Surrogate-model predictions

Crystal  Space group  Case  Functional  Remark  Result
monoclinic ZrO2  P21/c  W_Zr-Li_i pair  ML-HSE06  shallow levels aren't counted  location of ε(+2/+1) above the valence band edge 3.32 eV
rutile SnO2  -  substitutional Ga on the Sn site and the Cu_Sn substitutional defect on neighbouring sites  surrogate HSE06  shallow levels aren't counted  transition level below conduction band (0/-1) 1.76 eV
corundum (Al2O3)  -  Ti_Al-F_i complex  ML-HSE06  -  binding energy (positive if they attract) (between neutral defects) 3.3 eV
HfSiO4  I41/amd  Be_Si-Sc_Si pair  ML-estimated HSE06  shallow levels aren't counted  transition level above valence band (-2/-3) 2.33 eV
β-Si3N4  -  La_Si-Mg_Si complex  estimated HSE06  shallow levels aren't counted  CBM-referenced depth of ε(+1/0) 5.23 eV
rock-salt MgO  -  nearest-neighbour configuration of Ga substituting for O and the Be_Mg substitutional defect  ML-predicted HSE06  shallow levels aren't counted  transition level above valence band (+5/+3) 1.22 eV
AlN  -  interstitial Hf in charge state 0, wurtzite  estimated r2SCAN  -  migration enthalpy 1.86 eV
β-Ga2O3  -  first-neighbour pair formed by one Te atom in place of a host O atom and interstitial Ga  ML-estimated HSE06  -  binding energy with pair and constituents neutral 0.47 eV
anatase TiO2  -  As on O's site next to Sr on Ti's site  ML-predicted HSE06  -  complex binding energy with E_F at the conduction band's bottom -0.3 eV
o-HfO2  Pca21  single Mn interstitial with Zr on the Hf sublattice as its nearest neighbour  surrogate HSE06  shallow levels aren't counted  transition level above valence band (-2/-3) 5.67 eV
InGaZnO4  P2/m  As replacing a Zn atom next to Li at a Ga site, an ordered alloy  ML-predicted HSE06  shallow levels aren't counted  (0/-1) level measured from the valence band maximum 2.49 eV
wurtzite BeO  -  first-neighbour pair formed by Sc occupying one Be site and the Li-on-Be substitution  estimated HSE06  -  binding energy (positive if they attract) (between neutral defects) 7.9 eV
SiGe, ordered as zinc blende (the real alloy is random)  -  one Mn atom in an interstitial position paired with a single Cr atom replacing Si at nearest-neighbour distance  estimated HSE06  shallow levels aren't counted  transition level above valence band (+2/+1) 0.04 eV
Ge-I  -  Ru at a site normally held by Ge and Ga on the Ge sublattice side by side  ML-HSE06  -  binding energy (positive if they attract) (Ga_Ge(-1) + Ru_Ge(+1) → Ga_Ge–Ru_Ge(0)) 0.52 eV
cubic Y2O3  Ia-3  Cu_i-Li_i pair  ML-predicted HSE06  shallow levels aren't counted  transition level above valence band (+4/+3) 0.21 eV
4H-SiC  -  substitutional Be on the Si sublattice paired with substitutional Na on the C sublattice  ML-HSE06  -  complex binding energy for total charge 0 3.43 eV
zinc-blende InP  -  nearest-neighbor pair of interstitial Ni and an I_P substitution  estimated HSE06  -  energy lowering upon pairing, I_P(0) + Ni_i(0) → I_P–Ni_i(0) 0.15 eV
wurtzite GaN  P63mc  substitutional Cl on the N sublattice next to an extra, interstitial Ga atom  ML-predicted HSE06  shallow levels aren't counted  +1/0 level relative to the VBM 3.14 eV
zinc-blende GaAs  F-43m  complex of Br occupying one As site and P occupying one Ga site at nearest-neighbour separation  ML-HSE06  shallow levels aren't counted  ε(+2/0) above the valence band maximum 1.06 eV
α-quartz GeO2  P3121  B_Ge-I_O complex  surrogate HSE06  -  binding energy for all-neutral constituents 5.49 eV
zinc-blende ZnSe  -  O_Se-V_Se pair  ML-HSE06  shallow levels aren't counted  position of the +2/0 level above the VBM 1.35 eV
C  -  Y on the C site paired with a C vacancy, q = 0, diamond-cubic  ML-predicted HSE06  -  energy barrier for diffusion (excluding formation) 9.61 eV
Nb  -  H_Nb–V_Nb pair, bcc  ML-predicted r2SCAN  -  activation energy for migration 0.73 eV
BAs  F-43m  La_B–V_B pair [+3], zinc-blende  surrogate r2SCAN  -  migration energy 4.12 eV